Surrogate-model predictions

At the ML-estimated r2SCAN+rVV10 level, P6322 Ni3N(0001) on Pnma SnSe(100) (remark: this method failed a lab check: work of separation) shows a work of separation per unit area of 1.8 J m⁻².
According to ML-estimated r2SCAN+rVV10, Zr<sub>5</sub>Te<sub>4</sub>(110)/Co<sub>2</sub>FeAl(100) has a work of separation per unit area of 2.1 J m⁻².
According to ML-estimated r2SCAN+rVV10, Ni<sub>3</sub>S<sub>2</sub>(10-11)/ZrH<sub>2</sub>(101) has a work of separation per unit area of 1.8 J m⁻².
At the ML-estimated r2SCAN+rVV10 level, Na(110)/YN(100) (remark: this method failed a lab check: work of separation) shows a work of separation per unit area of 0.6 J m⁻².
At the ML-estimated r2SCAN+rVV10 level, RhSi(100)/AgTcO<sub>4</sub>(101) (remark: this method failed a lab check: work of separation) shows a work of separation per unit area of 1.3 J m⁻².
At the ML-estimated r2SCAN+rVV10 level, Ag(110)/Co<sub>2</sub>FeAl(100) shows a work of separation per unit area of 2.9 J m⁻².
According to ML-estimated r2SCAN+rVV10, ScAl<sub>3</sub>(100)/SrHg(100) has a work of separation per unit area of 2.1 J m⁻².
At the ML-estimated r2SCAN+rVV10 level, Nb(110) deposited on Si-terminated FeSi-type CoSi(111) (remark: this method has passed no lab check, and failed one on pairs that react) shows an interface separation energy of 4.5 J m⁻².
At the ML-estimated r2SCAN+rVV10 level, Co<sub>2</sub>Si(001)/Pb(111) shows a work of separation per unit area of 2.1 J m⁻².
At the ML-estimated r2SCAN+rVV10 level, YbHg(111)/PdAs<sub>2</sub>(111) shows a work of separation per unit area of 2.7 J m⁻².
At the ML-estimated r2SCAN+rVV10 level, ZrMo<sub>2</sub>(111)/RbDyS<sub>2</sub>(10-14) (remark: this method failed a lab check: work of separation) shows a work of separation per unit area of 1.9 J m⁻².
According to ML-estimated r2SCAN+rVV10, Pm-3m HfRu(110) on Pm-3n Mo3Ge(110) has a work of separation per unit area of 4.4 J m⁻².
At the ML-estimated r2SCAN+rVV10 level, NbIr<sub>3</sub>(111)/ScNi<sub>2</sub>(110) shows a work of separation per unit area of 4.6 J m⁻².
At the ML-estimated r2SCAN+rVV10 level, Pt3Sn(111) on GeO2(101) (rutile structure) (remark: this method failed a lab check: a work of adhesion's change between two substrates) shows an interface separation energy of 1.4 J m⁻².
According to ML-estimated r2SCAN+rVV10, Ir(111) deposited on TaN-terminated ε-Fe2N-type Ta<sub>2</sub>N(11−21) (remark: this method has passed no lab check, and failed one on pairs that react) has an interface separation energy of 5.3 J m⁻².
At the ML-estimated r2SCAN+rVV10 level, Pt(111) deposited on MnP-type NiGe(111) (remark: this method has passed no lab check, and failed one on pairs that react) shows an interface separation energy of 3.9 J m⁻².
At the ML-estimated r2SCAN+rVV10 level, Fm-3m Co2MnSn(100) on Im-3m Cr(100) shows a work of separation per unit area of 4.8 J m⁻².
According to ML-estimated r2SCAN+rVV10, CuS(0001)/CsICl<sub>2</sub>(01-12) (remark: this method failed a lab check: work of separation) has a work of separation per unit area of 0.5 J m⁻².
At the ML-estimated r2SCAN+rVV10 level, Fm-3m Co(111) on F-43m InP(100) (remark: this method failed a lab check: work of separation) shows a work of separation per unit area of 2.5 J m⁻².
According to ML-estimated r2SCAN+rVV10, Ba<sub>4</sub>Sb<sub>2</sub>O(101)/SrN<sub>6</sub>(011) has a work of separation per unit area of 0.4 J m⁻².
According to ML-estimated r2SCAN+rVV10, B<sub>13</sub>C<sub>2</sub>(01-12)/SnO(001) (remark: this method failed a lab check: work of separation) has a work of separation per unit area of 2.2 J m⁻².
According to ML-estimated r2SCAN+rVV10, CuZn(110) deposited on rock salt-type VC(001) (remark: this method has passed no lab check, and failed one on pairs that react) has an interface separation energy of 2.1 J m⁻².
According to ML-estimated r2SCAN+rVV10, TaN(10-11) (P-62m)/Nb(110) has a work of separation per unit area of 4.2 J m⁻².
According to ML-estimated r2SCAN+rVV10, SrGa<sub>4</sub>(101)/LaOBr(001) (remark: this method failed a lab check: work of separation) has a work of separation per unit area of 0.5 J m⁻².
According to ML-estimated r2SCAN+rVV10, YMg(100)/SiO<sub>2</sub>(110) (I-42d) (remark: this method failed a lab check: work of separation) has a work of separation per unit area of 2.7 J m⁻².
At the ML-estimated r2SCAN+rVV10 level, Na(110) deposited on spinel-type ZnAl<sub>2</sub>O<sub>4</sub>(001) (remark: this method failed a lab check: a work of adhesion's change between two substrates) shows an interface separation energy of 1.1 J m⁻².
At the ML-estimated r2SCAN+rVV10 level, SiC(111)B (F-43m)/rhombohedral MoS<sub>2</sub>(0001) shows a work of separation per unit area of 0.6 J m⁻².
At the ML-estimated r2SCAN+rVV10 level, Ca(111)/NbAs(101) shows a work of separation per unit area of 2.5 J m⁻².
According to ML-estimated r2SCAN+rVV10, LuMg(100)/NbIr<sub>3</sub>(100) has a work of separation per unit area of 5.1 J m⁻².
At the ML-estimated r2SCAN+rVV10 level, CuAu(001)/KTaO<sub>3</sub>(110) (remark: this method failed a lab check: work of separation) shows a work of separation per unit area of 1.2 J m⁻².
At the ML-estimated r2SCAN+rVV10 level, Co<sub>2</sub>Si(100)/PdTe(0001) shows a work of separation per unit area of 3.2 J m⁻².
According to ML-estimated r2SCAN+rVV10, Li(111)/PrB<sub>6</sub>(111) has a work of separation per unit area of 1.6 J m⁻².